{"formula": "MoNi13Zn2", "sg": "I4/mmm", "xc": "ML-DFT-r2SCAN", "quasi-static Q_LSPR (−ε_1/ε_2) at 633 nm": 0.5}
{"formula": "Mn2Fe2Se", "sg": "R-3m", "xc": "ML-r2SCAN+rVV10", "quasi-static Q_LSPR (−ε_1/ε_2) at 633 nm": 0.0}
{"formula": "Ag9Au2Sb", "sg": "P4/mmm, no. 123", "xc": "ML-DFT-r2SCAN", "quasi-static Q_LSPR (−ε_1/ε_2) at 633 nm": 2.0}
{"formula": "ordered ZnIn0.5Al4.5", "sg": "P4/mmm, no. 123", "xc": "ML-DFT-r2SCAN", "quasi-static Q_LSPR (−ε_1/ε_2) at 633 nm": 1.4}
{"formula": "InSiSn4Pt4Rh2", "sg": "Amm2", "xc": "ML-DFT-r2SCAN", "quasi-static Q_LSPR (−ε_1/ε_2) at 633 nm": 0.1}
{"formula": "Mg8Zr2PdPt3", "sg": "Cm, no. 8", "xc": "ML-DFT-r2SCAN", "quasi-static Q_LSPR (−ε_1/ε_2) at 633 nm": 0.3}
{"formula": "Y5In3P", "sg": "P6_3/mcm, no. 193", "xc": "ML-DFT-r2SCAN", "quasi-static Q_LSPR (−ε_1/ε_2) at 633 nm": 0.1}
{"formula": "Sr2Au3In4Si", "sg": "P-4m2, no. 115", "xc": "ML-DFT-r2SCAN", "quasi-static Q_LSPR (−ε_1/ε_2) at 633 nm": 0.5}
{"formula": "Ca15Y4Co2Cu8Si3", "sg": "P4/m, no. 83", "xc": "ML-DFT-r2SCAN", "quasi-static Q_LSPR (−ε_1/ε_2) at 633 nm": 0.3}
{"formula": "GdCu3Al2", "sg": "Cmmm", "xc": "ML-DFT-r2SCAN", "quasi-static Q_LSPR (−ε_1/ε_2) at 633 nm": 0.1}
{"formula": "VPt5", "sg": "Cmmm, no. 65", "xc": "ML-r2SCAN+rVV10", "quasi-static Q_LSPR (−ε_1/ε_2) at 633 nm": 0.4}
{"formula": "Al5Zn3Ga13Pd8", "sg": "P-4, no. 81", "xc": "ML-DFT-r2SCAN", "quasi-static Q_LSPR (−ε_1/ε_2) at 633 nm": 0.3}
{"formula": "In5Rh4Pd", "sg": "P4/mmm, no. 123", "xc": "ML-DFT-r2SCAN", "quasi-static Q_LSPR (−ε_1/ε_2) at 633 nm": 0.1}
{"formula": "Sr3Rh7Gd2", "sg": "P2_1/c, no. 14", "xc": "ML-DFT-r2SCAN", "quasi-static Q_LSPR (−ε_1/ε_2) at 633 nm": 0.3}
{"formula": "ScPtGa2", "sg": "Cmcm", "xc": "ML-DFT-r2SCAN", "quasi-static Q_LSPR (−ε_1/ε_2) at 633 nm": 0.0}
{"formula": "Pt4Pd2Cu", "sg": "R-3m, no. 166", "xc": "ML-DFT-r2SCAN", "quasi-static Q_LSPR (−ε_1/ε_2) at 633 nm": 1.0}
{"formula": "La2Ag3ZnGa4", "sg": "P-4m2, no. 115", "xc": "ML-DFT-r2SCAN", "quasi-static Q_LSPR (−ε_1/ε_2) at 633 nm": 0.3}
{"formula": "SrCa12Ga6", "sg": "Im-3", "xc": "ML-DFT-r2SCAN", "quasi-static Q_LSPR (−ε_1/ε_2) at 633 nm": 0.5}
{"formula": "Pd2IrAl", "sg": "I4/mcm, no. 140", "xc": "ML-DFT-r2SCAN", "quasi-static Q_LSPR (−ε_1/ε_2) at 633 nm": 0.2}
{"formula": "MnNi2Y2", "sg": "C2/m", "xc": "ML-DFT-r2SCAN", "quasi-static Q_LSPR (−ε_1/ε_2) at 633 nm": 0.1}
{"formula": "MgPt2Sn", "sg": "Pmmn", "xc": "ML-DFT-r2SCAN", "quasi-static Q_LSPR (−ε_1/ε_2) at 633 nm": 0.4}
{"formula": "Ba3Ca3MgSn2", "sg": "I4/mmm", "xc": "ML-DFT-r2SCAN", "quasi-static Q_LSPR (−ε_1/ε_2) at 633 nm": 0.1}
{"formula": "HfRuIr6", "sg": "P4/mmm, no. 123", "xc": "ML-DFT-r2SCAN", "quasi-static Q_LSPR (−ε_1/ε_2) at 633 nm": 0.2}
{"formula": "YMg5Ge2", "sg": "Immm, no. 71", "xc": "ML-DFT-r2SCAN", "quasi-static Q_LSPR (−ε_1/ε_2) at 633 nm": 0.1}
{"formula": "SrAu2In", "sg": "P6_3/mmc, no. 194", "xc": "ML-DFT-r2SCAN", "quasi-static Q_LSPR (−ε_1/ε_2) at 633 nm": 1.3}
{"formula": "InCo3Sn14Ru3Rh7", "sg": "Pm, no. 6", "xc": "ML-DFT-r2SCAN", "quasi-static Q_LSPR (−ε_1/ε_2) at 633 nm": 0.0}
{"formula": "SeAu", "sg": "Pm-3m, no. 221", "xc": "ML-DFT-r2SCAN", "quasi-static Q_LSPR (−ε_1/ε_2) at 633 nm": 0.5}
{"formula": "Mo5TlP", "sg": "P4/mmm, no. 123", "xc": "ML-DFT-r2SCAN", "quasi-static Q_LSPR (−ε_1/ε_2) at 633 nm": 0.0}
{"formula": "WNbSc", "sg": "Fmm2", "xc": "ML-DFT-r2SCAN", "quasi-static Q_LSPR (−ε_1/ε_2) at 633 nm": 0.2}
{"formula": "MgRh3B2", "sg": "P6/mmm", "xc": "ML-DFT-r2SCAN", "quasi-static Q_LSPR (−ε_1/ε_2) at 633 nm": 0.0}
{"formula": "GaFe16Cu7PtAu7", "sg": "Pm, no. 6", "xc": "ML-DFT-r2SCAN", "quasi-static Q_LSPR (−ε_1/ε_2) at 633 nm": 0.4}
{"formula": "AlFeMo4Pd2", "sg": "P1", "xc": "ML-DFT-r2SCAN", "quasi-static Q_LSPR (−ε_1/ε_2) at 633 nm": 0.1}